Neural-network predictions for materials that may not exist (not first-principles results):

tetragonal lanthanum palladium telluride (LaPd$_{6}$Te$_{2}$) in I4mm, (110)-oriented surface / ML-BEEF-vdW, on RPBE's structures / ΔE$_{ads}$ of H* (DFT, BEEF-vdW) -0.23 eV
monoclinic niobium molybdenum antimonide (NbMoSb$_{4}$) in P2, (010)-oriented surface / ML-RPBE / DFT-RPBE adsorption energy E$_{ads}$ of H -0.35 eV